Estimates from a network trained on simulations (not simulated directly).

| Crystal | Space group | System | Theory | Remark | Result |
|---|---|---|---|---|---|
| Ca2Te2S7 | Imma | Ca diffusion via vacancies, ion charge: 2, path: the easiest | ML-r2SCAN on a learned potential's paths | - | migration energy barrier 0.9 eV |
| a-Ga12S77Te11 | - | - | ML-r2SCAN+D3 | a learned potential made the glass | formation energy per atom (ΔEf) -0.1 eV atom⁻¹ |
| C22H18CaHf8O8 | P-1 | - | ML-r2SCAN+rVV10 | - | predicted band-gap energy 1.6 eV |
| NdTl2ZnIO5 | C2/c | - | ML-r²SCAN | - | average electron effective mass 0.4 mₑ |